Machine-learning estimates, not calculations

gold(111)/hafnium monosilicide (111) by ML-r2SCAN+rVV10 (remark: this method has passed no lab check, and failed one on pairs that react) -> work of separation 2.78 J/m^2
cobalt aluminide (110)/titanium nitride (110) by ML-r2SCAN+rVV10 (remark: this method has passed no lab check, and failed one on pairs that react) -> work of separation 3.09 J/m^2
orthorhombic Ag3Sn(100) on cubic LaMg2(111) by ML-r2SCAN+rVV10 -> work of separation 2.07 J/m^2
hexagonal tantalum disilicide (10-10) on orthorhombic RbO(001) by ML-r2SCAN+rVV10 (remark: this method failed a lab check: work of separation) -> work of separation 0.44 J/m^2